Output of a DFT surrogate for possibly hypothetical materials (not simulated directly).

formula	space group	functional	remark	estimated band gap [eV]
ReZrMg$_{2}$O$_{6}$	C2/m, monoclinic	ML-HSE	-	2.48
HgCs$_{2}$SiTe$_{4}$	C2, monoclinic	ML-HSE	-	1.99
BaCaReI7	P42/mcm	ML-HSE	-	1.32
MnYBaO$_{4}$	Pnma, orthorhombic	ML-HSE	-	2.83
Y6AlCo3Sn18Rh	Cmmm	ML-HSE	-	0.00
ZnB₂S₄O₁₆	P2₁/c	ML-HSE	-	7.70
GaBO3	Pnma	ML-HSE	-	5.94
Dy$_{2}$BaS$_{4}$	P4mm, tetragonal	ML-HSE	4f levels left out	1.93
Nb$_{24}$ErLa$_{7}$O$_{72}$	P1, triclinic	ML-HSE	4f levels left out	3.86
Cd$_{27}$TeS$_{26}$	F-43m, cubic	ML-HSEsol	-	1.85
MnK$_{3}$F$_{3}$	P-3, trigonal	ML-HSE	-	2.42
BiTl$_{2}$SbP$_{4}$Se$_{12}$	P-6, hexagonal	ML-HSE	-	2.01